## monoclinic Co1 Ir3 [No. 10]
ML-r2SCAN meta-GGA results
elastic stiffness constant C66: 183.0 GPa

## Sc2CuSn2 [C2/m]
ML-r2SCAN meta-GGA results
elastic stiffness constant C66: 45.2 GPa